Estimated by a model fitted to DFT

| Compound | Theory | Remark | W$_{sep}$ [J m-2] |
|---|---|---|---|
| CuZn (110) coating on CaO (001) (rock salt type) | ML-predicted r²SCAN+rVV10 | this method failed a lab check: a work of adhesion's change between two substrates | 0.87 |
| cubic Cu (110) on a trigonal SiO$_2$ (01$\bar{1}$1) substrate | ML-predicted r²SCAN+rVV10 | this method failed a lab check: work of separation | 1.46 |
| cubic Ir (111) on a cubic CuI (110) substrate | ML-predicted r²SCAN+rVV10 | this method failed a lab check: work of separation | 1.37 |
| P6/mmm LaGa2(0001) on R-3m HgIn(01-12) | ML-predicted r²SCAN+rVV10 | - | 2.06 |